Estimates for ideal, clean interfaces

formula; method; remark; result
R3̄m CuRhO₂(101̄4) covered by P4₁2₁2 Ti₅Si₄(100); surrogate r2SCAN+rVV10; this method failed a lab check: work of separation; separation work 4.28 J/m^2
I4/mmm Gd2BiO2(103) on P42/mnm IrO2(110); surrogate r2SCAN+rVV10; -; separation work 2.73 J/m^2
Im-3m K(100) on I41/a SrWO4(001); surrogate r2SCAN+rVV10; this method failed a lab check: work of separation; separation work 0.42 J/m^2
Pnma NiGe(011) on Cmcm YGe(001); surrogate r2SCAN+rVV10; -; separation work 2.19 J/m^2
P1̄ HfZrO₄(001) [baddeleyite (001)] covered by Fm3̄m Cu(100); surrogate r2SCAN+rVV10; this method failed a lab check: work of separation; separation work 1.38 J/m^2
Cmcm NbB(010) on P21/m Ta2Se3(10-1); surrogate r2SCAN+rVV10; -; separation work 2.26 J/m^2
Pna2₁ ZnCl₂(100) covered by R3̄m CuGaO₂(011̄2); surrogate r2SCAN+rVV10; -; separation work 0.83 J/m^2
Pnma SrRuO3(010) on R-3 La4Ti3O12(10-14); surrogate r2SCAN+rVV10; this method failed a lab check: work of separation; separation work 1.6 J/m^2
In(101) bonded to Li-terminated LiAlO₂(101) (γ-LiAlO2 structure); surrogate r2SCAN+rVV10; this method failed a lab check: a work of adhesion's change between two substrates; ideal work of separation (W_sep) 0.5 J/m^2
Immm RbO(013) on Fm-3m LiH(100); surrogate r2SCAN+rVV10; -; separation work 0.17 J/m^2
Ru(0001) bonded to Ta-terminated TaB₂(0001) (aluminium diboride structure); surrogate r2SCAN+rVV10; this method has passed no lab check, and failed one on pairs that react; ideal work of separation (W_sep) 6.06 J/m^2
Cmc21 WP2(010) on I-42d SiO2(001); surrogate r2SCAN+rVV10; this method failed a lab check: work of separation; separation work 1.28 J/m^2